* film of hexagonal molybdenum disulfide (0001) on BaB<sub>2</sub>Se<sub>6</sub>(001): ML-r²SCAN+rVV10 with HSE06 band edges valence band discontinuity ΔE<sub>v</sub> (positive if higher in MoS<sub>2</sub>) 0.37 eV
* Cu<sub>2</sub>ScIn<sub>2</sub>GaO<sub>8</sub> (Cm): ML-HSE06 predicted bandgap 2.85 eV
* aluminum(111) deposited on cubic praseodymium(III) oxide (110): ML-r²SCAN+rVV10 with HSE06 band edges (remark: this method failed a lab check; 4f levels left out) n-type barrier height 1.03 eV
* Zr<sub>3</sub>Ti<sub>3</sub>Cr<sub>6</sub>As<sub>2</sub>O<sub>33</sub> (P2<sub>1</sub>): ML-r²SCANh predicted bandgap 3.04 eV
* Sc7Fe6Ga (P-3m1), (0001) surface: ML-RPBE RPBE adsorption energy of C 1.17 eV
* Mo<sub>3</sub>Se<sub>2</sub>S<sub>4</sub> (P3m1): ML-r²SCAN+rVV10 compression modulus 53 GPa
* Y<sub>2</sub>O<sub>3</sub>-Sc<sub>2</sub>O<sub>3</sub>-HfO<sub>2</sub> glass (molar ratio 48.1:37:14.8): ML-r²SCAN (remark: a learned potential made the glass) ε(0) 19.6
* Ca3Co2NiPd3 (P4/mmm): ML-r²SCAN shear modulus 34.3 GPa
* CeInSb<sub>2</sub> (C222<sub>1</sub>): ML-PBEsol + spin-orbit coupling bulk resistivity at room temperature 51 micro-ohm cm
* Th<sub>2</sub>Al<sub>17</sub> (R-3m), (0001)-oriented surface: ML-RPBE RPBE adsorption energy of H 0.10 eV
* Al<sub>3</sub>Ga<sub>3</sub>Sb<sub>4</sub>N<sub>2</sub> (I-42d), Ga–Al antisite pair, charge: 0: ML-r²SCAN+rVV10 antisite pair formation energy (nearby sites) 0.01 eV
* Li<sub>2</sub>PdSe<sub>2</sub> (Immm), (110)-oriented surface: ML-r²SCAN+rVV10 ionisation energy 5.03 eV
* La<sub>2</sub>O<sub>3</sub> (C2/m): ML-r²SCAN, without spin-orbit coupling, over all directions conduction-band effective mass 1.34 mₑ
* ZnMg4O5 (Immm), (010) surface, from the bulk band edges: ML-HSE06 ionisation energy 5.66 eV
* P<sub>2</sub>TeS<sub>6</sub> (R3), chlorine replacing sulfur, in the growth regime where the defect forms most readily: ML-r²SCAN+rVV10 with HSE06 band edges (remark: further charges may be stable) ΔH<sub>f</sub> (E<sub>F</sub> = E<sub>VBM</sub> + E<sub>g</sub>/2) 0.86 eV
* Li3Ru2Al3 (R3m), (0001) surface: ML-RPBE RPBE adsorption energy of CH<sub>3</sub> 0.51 eV
* CsAgRhF<sub>6</sub> (P312): ML-r²SCAN m<sub>h</sub>* 20.1 mₑ
* W, dilute Sb impurity: ML-r²SCAN solution energy E<sub>sol</sub> (elemental solute reference) 2.21 eV
* Si<sub>0.6</sub>Sr<sub>0.4</sub>O<sub>0.96</sub>N<sub>0.43</sub> glass: ML-r²SCAN+rVV10 (remark: a learned potential made the glass) E 84 GPa
* Cs<sub>2</sub>GaAlTe<sub>4</sub> (C2/c): ML-r²SCAN+rVV10 predicted bandgap 1.70 eV
* Zr<sub>2</sub>V<sub>2</sub>Cr<sub>3</sub>Tc (Fm-3m): ML-r²SCAN ΔE<sub>f</sub> 0.02 eV/atom
* Nd<sub>2</sub>TbTaN<sub>4</sub> (C2/c): ML-r²SCAN compression modulus 186 GPa
* distrontium silicide (100) deposited on lithium niobite (0001): ML-r²SCAN+rVV10 (remark: this method failed a lab check) separation work 1.42 J m-2
* Ca<sub>0.5</sub>Pb<sub>0.5</sub>HfO<sub>3</sub>/SrZr<sub>0.75</sub>Hf<sub>0.25</sub>O<sub>3</sub> heterojunction, pseudomorphic on BaZr<sub>0.25</sub>Ti<sub>0.75</sub>O<sub>3</sub>(001): an ML model of a dielectric-dependent hybrid + spin-orbit coupling (remark: this method failed a lab check) conduction band discontinuity ΔE<sub>c</sub> (positive if higher in SrZr<sub>0.75</sub>Hf<sub>0.25</sub>O<sub>3</sub>) 0.11 eV
* K<sub>2</sub>Cd<sub>2</sub>C<sub>3</sub>N<sub>3</sub>O<sub>12</sub> (P3), potassium self-interstitial: ML-DD-RSH-CAM (remark: further charges may be stable) (+/0) defect level above the top of the valence band 5.05 eV
* PtSe2 (R-3m), F on Se's site: ML-DD-RSH-CAM (remark: further charges may be stable) (0/−) defect level above the top of the valence band 0.90 eV
* Sr<sub>2</sub>ZnP<sub>2</sub> (Cmc2<sub>1</sub>): ML-r²SCAN r2SCAN-calculated ε<sub>inf</sub> 8.2
* ruthenium(0001)/single-layer MoSSe (S side down) contact: ML-r²SCAN+rVV10 with HSE06 band edges (remark: this method failed a lab check) n-type barrier height 0.64 eV
* BaAu<sub>2</sub>F<sub>8</sub> (C2): ML-r²SCAN+U+rVV10 shear modulus 10.4 GPa
* HgCdTe (56.25% Hg)/Zn<sub>0.1875</sub>Cd<sub>0.6875</sub>Mg<sub>0.125</sub>Te heterojunction, pseudomorphic on CdTe(110): ML-HSE06 + spin-orbit coupling (remark: this method failed a lab check) valence band discontinuity ΔE<sub>v</sub> (positive if higher in Hg<sub>0.5625</sub>Cd<sub>0.4375</sub>Te) 0.34 eV
* amorphous Sn15Sb12Te73: ML-r²SCAN+rVV10 (remark: a learned potential made the glass) formation energy per atom 0.01 eV/atom
* Zr<sub>4</sub>BSe<sub>3</sub> (Pm-3m): ML-PBEsol bulk resistivity at room temperature 28.4 micro-ohm cm